Learned estimates of DFT results for known or invented materials (not calculations).

According to ML-r2SCAN+rVV10, triclinic C$_{30}$H$_{36}$N$_2$O$_2$ (P$\bar{1}$) has an electron effective mass m* of 6 m₀. According to ML-r2SCAN+rVV10, melt-quenched amorphous 64SiO$_2$-36ZrO$_2$ (mol%) (remark: a learned potential made the glass) has a mass density of 3.3 g/cm3. According to ML-DFT-HSE06, the (0001) surface of Na3BrCl2 (P-3m1) (from the bulk band edges) has an ionization potential (IP) of 8.1 eV. At the ML-DFT-HSE06 level, nitrogen incorporated on the oxygen sublattice (N$_\text{O}$) in cubic CuSnO$_3$ (Pm$\bar{3}$m) (remark: further charges may be stable) shows a (0/−) defect level above the top of the valence band of 1.6 eV. At the ML-r2SCAN+U level, a neutral O vacancy in Mg4MnAl2V2O9 (I-4m2) (O-rich) shows a defect formation energy of 6.3 eV. At the ML-HSE06+SOC level, the InGaAs (In fraction 0.8125)–CdSSe (Se fraction 0.25) heterointerface (substrate: InP(001)) (remark: this method failed a lab check) shows a conduction band offset of CdS$_{0.75}$Se$_{0.25}$ with respect to In$_{0.8125}$Ga$_{0.1875}$As of 0.2 eV. According to ML-r2SCAN+rVV10 with HSE06 band edges, P4132 Nb3Al2C(110) on I-42d MgSiAs2(110) (remark: this method failed a lab check) has an n-type Schottky barrier of 0.7 eV. At the ML-DFT-r2SCAN level, DyGa7Cu4 (P4/mmm) shows a bulk modulus B$_0$ of 99 GPa. According to ML-r2SCAN+D3, amorphous Ge14Te86 (remark: a learned potential made the glass) has a ΔE$_f$ of 0.1 eV/atom. At the ML-HSE06+SOC level, the AlSb–In$_{0.0625}$Al$_{0.0625}$Ga$_{0.875}$As heterointerface (substrate: Ge(110)) (remark: this method failed a lab check) shows a conduction band offset of In$_{0.0625}$Al$_{0.0625}$Ga$_{0.875}$As with respect to AlSb of 0.2 eV. According to ML-DFT-r2SCAN, monoclinic CsNbO$_3$ (P2$_1$/c) has an optical dielectric constant of 3.5. At the ML-DFT-r2SCAN level, a NbIr$_3$/AlSb(001) Schottky contact shows an energy per unit interface area of 0.8 J/m². At the ML-DFT-r2SCAN level, rhombohedral PtSe$_2$ (10$\bar{1}$4) (R$\bar{3}$m) shows an ionization potential (IP) of 5.4 eV. At the ML-DFT-r2SCAN level, the dilute limit of Zr doping in Pt shows a solution energy E$_{sol}$ (elemental solute reference) of -4.4 eV. At the ML-DFT-r2SCAN level, CsBeVO4 (Pna21) shows an electron effective mass m* of 8 m₀. According to ML-DFT-r2SCAN, amorphous In40Sn34Al26 oxide (remark: a learned potential made the glass) has a static relative permittivity ε$_r$ of 14. At the ML-DFT-r2SCAN level, a ScPt/3C-SiC(110) Schottky contact shows an energy per unit interface area of 1.6 J/m². According to ML-r2SCAN+rVV10, Ba2Sr4H7SNO3 (Pmna) has an E$_f$ of -1.6 eV/atom. According to ML-r2SCAN+rVV10, K2GaAs2 (P21/c) has a predicted bandgap energy of 1.4 eV. According to ML-r2SCAN on a learned potential's paths, oxygen vacancy migration in monoclinic Gd$_3$SbO$_3$ (C2/m) (ion charge: -2, path: the easiest) has a migration barrier E$_m$ of 1.2 eV. According to ML-r2SCAN with HSE06's shift, melt-quenched amorphous Si$_{0.79}$Ba$_{0.21}$O$_{0.427}$N$_{0.908}$ (remark: a learned potential made the glass; this method failed a lab check) has a predicted Tauc optical gap of 4.4 eV. At the ML-DFT-HSE06 level, rhombohedral BaNd$_2$O$_4$ (R3c) shows an optical dielectric constant of 4.0. At the ML-DFT-r2SCAN level, orthorhombic SiPN$_3$ (Pmn2$_1$) (T/K = 300) shows a phonon thermal conductivity of the isotopically pure crystal of 105 W/m·K. According to ML-HSE06 on a learned potential's paths, Mg migration by the vacancy mechanism in MgCO3 (Pnma) (charge: 2, path: the easiest) has a migration barrier E$_m$ of 1.5 eV. According to ML-r2SCAN with HSE06 band edges, magnesium incorporated on the lutetium sublattice (Mg$_\text{Lu}$) in monoclinic LuBi$_3$O$_6$ (C2) (under the most favorable growth conditions for the defect) (remark: further charges may be stable) has a formation energy with the Fermi level at midgap of 0.2 eV. At the ML-DFT-HSE06 level, B2 BaSe (210) (from the bulk band edges) shows an ionization potential (IP) of 4.4 eV. At the ML-r2SCAN+rVV10 with HSE06 band edges level, interstitial oxygen (O$_\text{i}$) in trigonal PdS$_2$O$_5$ (P$\bar{3}$m1) (remark: further charges may be stable) shows a (0/−) defect level above the top of the valence band of 1.7 eV. According to ML-HSEsol, Ag2Rh2TiS6 (C2/m) has an E$_f$ of -0.7 eV/atom. At the ML-DFT-r2SCAN level, cubic Mo$_{24}$MgGe$_7$ (Im$\bar{3}$) shows a predicted bandgap energy of 0.0 eV. According to ML-r2SCAN+rVV10 with HSE06 band edges, interstitial arsenic (As$_\text{i}$) in orthorhombic Rb$_3$ScAs$_2$ (Ibam) (under the most favorable growth conditions for the defect) (remark: further charges may be stable) has a formation energy with the Fermi level at midgap of 1.0 eV. At the ML-DFT-r2SCAN level, SrCaPdIr (Amm2) shows a predicted bandgap energy of 0.0 eV. At the ML-DFT-r2SCAN level, a TiSi$_2$/ZnO(10$\bar{1}$0) Schottky contact shows an energy per unit interface area of -0.3 J/m².